Machine-learning estimates, not calculations

Q: What does ML-predicted r2SCAN+rVV10 give for a film of La (111) on AlN (10−10) (wurtzite structure) (remark: this method failed its lab check)?
A: The work of separation is 2.4 J/m².

Task: estimate the ML-predicted r2SCAN+rVV10 result for Mg (0001) [P63/mmc] grown on LaMg3 (111) [Fm-3m].
Answer: work of separation 1.5 J/m²

Q: What does ML-predicted r2SCAN+rVV10 give for LiPd (10-10) [P-6m2] grown on YScO3 (100) [Pnma] (remark: this method failed a lab check: work of separation)?
A: The work of separation is 1.6 J/m².

Q: What does ML-predicted r2SCAN+rVV10 give for Ti(0001) on WO3(−101) (monoclinic tungsten trioxide structure) (remark: this method failed a lab check: a work of adhesion's change between two substrates)?
A: The work of separation is 2.6 J/m².

Q: What does ML-predicted r2SCAN+rVV10 give for Nb2AlC (0001) [P63/mmc] grown on PbI2 (0001) [P63mc] (remark: this method failed a lab check: work of separation)?
A: The work of separation is 1.1 J/m².

Q: What does ML-predicted r2SCAN+rVV10 give for Cmcm TiSi2(010) on Pna21 MgGeN2(100) (remark: this method failed a lab check: work of separation)?
A: The work of separation is 2.3 J/m².

Q: What does ML-predicted r2SCAN+rVV10 give for P4/mmm CuAu(001) on Pm-3m PrB6(111)?
A: The work of separation is 2.5 J/m².

Task: estimate the ML-predicted r2SCAN+rVV10 result for LaPt2 (100) [Fd-3m] grown on VRh3 (110) [Pm-3m].
Answer: work of separation 4.1 J/m²

Q: What does ML-predicted r2SCAN+rVV10 give for P63mc CdS(0001)B on P-3m1 La2O2S(0001)?
A: The work of separation is 0.8 J/m².

Task: estimate the ML-predicted r2SCAN+rVV10 result for Ag2O (110) [Pn-3m] grown on YNiBi (110) [F-43m].
Answer: work of separation 3.7 J/m²

Task: estimate the ML-predicted r2SCAN+rVV10 result for Cu (111) [Fm-3m] grown on NdCd (111) [Pm-3m].
Answer: work of separation 2.3 J/m²

Task: estimate the ML-predicted r2SCAN+rVV10 result for ScAl3 (110) [Pm-3m] grown on Na2HgO2 (110) [I4/mmm] (remark: this method failed a lab check: work of separation).
Answer: work of separation 2.5 J/m²

Task: estimate the ML-predicted r2SCAN+rVV10 result for Fm-3m LaMg3(100) on P21/c La2Si2O7(011) (remark: this method failed a lab check: work of separation).
Answer: work of separation 1.3 J/m²

Task: estimate the ML-predicted r2SCAN+rVV10 result for Ta2Ni (110) [I4/mcm] grown on Li3P (0001) [P63/mmc] (remark: this method failed a lab check: work of separation).
Answer: work of separation 2.1 J/m²

Q: What does ML-predicted r2SCAN+rVV10 give for Pnnm InS(100) on Fdd2 Ba3P4(010)?
A: The work of separation is 0.8 J/m².

Q: What does ML-predicted r2SCAN+rVV10 give for TiGe2 (010) [Fddd] grown on Cu6Sn5 (110) [C2/c]?
A: The work of separation is 1.8 J/m².